Rough figures, taken from calculations and perturbed at random

We ran approximate DFT-HSE06 on a Sc–Ti defect pair (ScHf–TiHf) in polar orthorhombic hafnia in Pca2₁, orthorhombic (remark: the host may rearrange around Sc_Hf–Ti_Hf(+1)) and found that its ε(+/0) − E_v is 0.93 eV. We ran approximate DFT-HSE06 on a C–Cu defect pair (C_Si–Cuᵢ) in quartz (silica) in P3₂21, trigonal (remark: C_Si–Cu_i can rearrange into a lower defect) and found that its ε(2+/+) − E_v is 1.98 eV.